Output of a DFT surrogate for real and hypothetical materials (not first-principles results)

According to ML-r²SCAN, La<sub>2</sub>Al<sub>2</sub>GaCu<sub>4</sub>Pt [#115] has a free-carrier plasma frequency of 4.61 eV.
At the ML-r²SCAN level, CrFe<sub>4</sub>Ni<sub>3</sub>P<sub>2</sub>Rh<sub>3</sub> [#8] shows a shear modulus μ of 72 GPa.
According to ML-r2SCANh, LiAgPuO<sub>4</sub> [#74] has a clamped-ion dielectric permittivity ε(∞) of 5.27.
At the ML-r2SCAN+rVV10 level, a (211) slab of Sr<sub>4</sub>O<sub>3</sub> [#221] shows a work function φ of 2.72 eV.